## Hf$_5$Tl$_5$V$_3$Os$_2$S$_{15}$ (Cmcm)
ML-r2SCAN meta-GGA results
vibrational Helmholtz energy A$_{vib}$ at 100 K: 29 meV atom⁻¹

## Ba$_2$Pd$_2$SbAs (P$\bar{6}$m2)
ML-r2SCAN+rVV10 results
imaginary part of the dielectric constant due to interband transitions at 1.5 eV: 9